ML-r2SCAN+D3 predicts that GaSiTeSe glass (atomic ratio Ga:Si:Te:Se = 35:24:30:11) (remark: a learned potential made the glass) has an energy of formation per atom of -0.21 eV/atom.

ML-DFT (r2SCAN) predicts that Ga–La–Y–O–N glass (34.7 at.% Ga, 4.3 at.% La, 3.9 at.% Y, 42.9 at.% O and 14.3 at.% N) (remark: a learned potential made the glass) has an energy of formation per atom of -2.08 eV/atom.